Approximate values from a learned model

When amorphous Ta65Zr35 oxide is calculated with ML-r²SCAN with HSE06's shift (remark: a learned potential made the glass; this method failed a lab check), the estimated Tauc bandgap E_g is 4.74 eV.
When HgZn4Te5 [P-4m2] (temperature: 300) is calculated with ML-r²SCAN+rVV10, the average lattice thermal conductivity κ_L at 300 K without isotope scattering (Boltzmann transport equation, r2SCAN) is 2.65 W m-1 K-1.
When amorphous Ge10Si15As75 is calculated with ML-r²SCAN+D3 (remark: a learned potential made the glass), the per-atom formation energy is -0.09 eV per atom.
When Na2SrCa3Ac2Te8 [P21] is calculated with ML-DFT-HSE06, the estimated bandgap is 2.21 eV.
When C13H10O5 [P-1] is calculated with ML-r²SCAN+rVV10, the formation energy is -0.31 eV per atom.
When a (2-1-13) slab of SrW6O12 [R-3] is calculated with ML-DFT-r2SCAN, the surface energy γ is 1.21 J m-2.
We ran ML-DFT-r2SCAN on 49.1SiO2–22.7Al2O3–17.2TiO2–11BaO glass (mol%) (remark: a learned potential made the glass) and found that its static dielectric constant ε_0 is 7.5.
When 71ZnO–29PbO glass (mol%) is calculated with ML-r²SCAN+rVV10 (remark: a learned potential made the glass), the Young's modulus E is 51.8 GPa.
We ran ML-r²SCAN with HSE06 band edges on P incorporated on the Si sublattice in MnAlSi [I4mm] (defect formation energy minimized over growth conditions) (remark: further charges may be stable) and found that its midgap formation energy is 0.94 eV.
When CsSnGeSe [P-1] is calculated with ML-r²SCAN, without spin-orbit coupling, over all directions, the electron effective mass m* is 0.50 m₀.
We ran an ML model of a dielectric-dependent hybrid with spin–orbit coupling on the interface of BiInO3 with LaGa0.75Sc0.25O3, pseudomorphic on Ba0.5Sr0.5ZrO3(001) (remark: this method failed a lab check) and found that its conduction band offset E_c(LaGa0.75Sc0.25O3) − E_c(BiInO3) is 1.87 eV.
We ran ML-DFT-r2SCAN on a (10-1) slab of K2RbFe(CN)6 [P21/c] (from the bulk band edges) and found that its valence band maximum below the vacuum level is 6.65 eV.
We ran ML-DFT-r2SCAN on Gd4Pt5Ag [P4/mmm] and found that its modulus of rigidity (G) is 35.7 GPa.
We ran ML-r²SCAN with HSE06 band edges on TiIr deposited on c-BN (001) (remark: this method failed a lab check) and found that its electron Schottky barrier is 3.36 eV.
When InRuO4 [Pnc2] is calculated with ML-DFT-r2SCAN, the modulus of rigidity (G) is 75 GPa.
We ran ML-r²SCAN+rVV10 with HSE06 band edges on the anti-Ruddlesden-Popper Ca4P2O (001)/cubic ZnSe (110) heterointerface and found that its valence band offset E_v(Ca4P2O) − E_v(ZnSe) is 0.57 eV.